These calculated values have been blurred a little, so none is exact

- zircon, ZrSiO4, V_O vacancy next to a H_i interstitial: approximate HSE06 association energy for v_O(-2) + H_i(-1) → v_O–H_i(-3) 0.84 eV
- HfZrO4 (Pc), complex of Sr on the Hf site and substitutional Y on the Hf sublattice, an ordered alloy: approximate HSE06 (remark: the host may rearrange around Sr_Hf(+1)) fixed-charge binding energy (q = 0) 0.56 eV